Machine-learning estimates, not calculations

When Sr(111) bonded to ζ-Fe2N-structured Mo2C(101) is calculated with ML-r2SCAN+rVV10 (remark: this method has passed no lab check, and failed one on pairs that react), the reversible work per unit area to separate the interface into two free surfaces is 2.2 J m⁻². When the MAX-phase V2GaC(0001)/orthorhombic V6Si5(010) interface is calculated with ML-r2SCAN+rVV10, the work per unit area to separate the interface into two free surfaces is 5.2 J m⁻². When the trigonal NiTe2(0001)/orthorhombic HfTe5(010) interface is calculated with ML-r2SCAN+rVV10, the work per unit area to separate the interface into two free surfaces is 0.3 J m⁻². When P4/mmm FePt(001) on Fm-3m Ni(100) is calculated with ML-r2SCAN+rVV10, the work per unit area to separate the interface into two free surfaces is 4.4 J m⁻². We ran ML-r2SCAN+rVV10 on the cubic Laves phase PrPt2(111)/hexagonal Tc(10-11) interface and found that its work per unit area to separate the interface into two free surfaces is 3.9 J m⁻². We ran ML-r2SCAN+rVV10 on the tetragonal SnO2(101)/foordite SnNb2O6(100) interface and found that its work per unit area to separate the interface into two free surfaces is 0.9 J m⁻². When the orthorhombic HfSi(210)/orthorhombic PtO2(010) interface is calculated with ML-r2SCAN+rVV10 (remark: this method failed a lab check: work of separation), the work per unit area to separate the interface into two free surfaces is 3.8 J m⁻². We ran ML-r2SCAN+rVV10 on P-6m2 MoP(10-10) on I4/mmm NbPd3(001) and found that its work per unit area to separate the interface into two free surfaces is 3.9 J m⁻². We ran ML-r2SCAN+rVV10 on the tetragonal BaSrTi2O6(100) [perovskite (110)]/cubic YNiBi(110) interface and found that its work per unit area to separate the interface into two free surfaces is 1.6 J m⁻². We ran ML-r2SCAN+rVV10 on the bct Pa(110)/α-Ga(001) interface and found that its work per unit area to separate the interface into two free surfaces is 2.8 J m⁻². We ran ML-r2SCAN+rVV10 on the hexagonal WC(10-10)/orthorhombic PtGe(001) interface and found that its work per unit area to separate the interface into two free surfaces is 2.7 J m⁻². We ran ML-r2SCAN+rVV10 on the tetragonal CoPt(001)/orthorhombic Cd2GeAs4(001) interface (remark: this method failed a lab check: work of separation) and found that its work per unit area to separate the interface into two free surfaces is 2.3 J m⁻². We ran ML-r2SCAN+rVV10 on the cubic SrHg(111)/orthorhombic Pd2B(010) interface and found that its work per unit area to separate the interface into two free surfaces is 2.3 J m⁻². When P4/mmm MnAl(001) on P21/m PbTi3O7(001) is calculated with ML-r2SCAN+rVV10 (remark: this method failed a lab check: work of separation), the work per unit area to separate the interface into two free surfaces is 1.9 J m⁻². When P4/mcc NbTe4(100) on Pm-3n V3Si(100) is calculated with ML-r2SCAN+rVV10, the work per unit area to separate the interface into two free surfaces is 2.4 J m⁻². When P63/mmc Nb2AlC(0001) on I-42d CuBSe2(103) is calculated with ML-r2SCAN+rVV10 (remark: this method failed a lab check: work of separation), the work per unit area to separate the interface into two free surfaces is 3 J m⁻².